Surrogate-model predictions for possibly hypothetical materials (not simulated directly)

| Formula | Space group | Case | Theory | Remark | Result |
|---|---|---|---|---|---|
| trigonal Ni2AuSb6 | P-31m, #162 | - | ML-PBEsol with spin–orbit coupling | - | ρ(300 K) 23.4 μΩ-cm |
| trigonal Cd3Mn2TiO9 | P-3m1, #164 | - | ML-HSE06 hybrid DFT | - | optical dielectric constant 6.85 |
| amorphous Nb0.75Ta0.14Ti0.11O2.44 | - | - | ML-r2SCAN meta-GGA | a learned potential made the glass | static k value 24.2 |
| TiCoAs | F-43m | Co migration by the vacancy mechanism, path: the easiest | ML-r2SCAN on a learned potential's paths | - | Em 2.43 eV |
| hexagonal YZn3As3 | P63/mmc, #194 | - | ML-r2SCAN+rVV10 | - | bulk modulus B 75 GPa |
| orthorhombic Mn3Y2Ga2Cr2Te12 | Pmm2, #25 | - | ML-r2SCAN+rVV10 | - | modulus of rigidity 18.6 GPa |
| hexagonal Dy(0001) on top of zircon-type NbBO4(100) | - | - | ML-r2SCAN+rVV10 with HSE06 band edges | this method failed a lab check; 4f levels left out | n-type SBH 0.44 eV |
| Nb(110)/B-terminated HfB2(0001) | - | - | ML-r2SCAN+rVV10 | this method failed a lab check | reversible work per unit area to separate the interface into two free surfaces 6.45 J/m2 |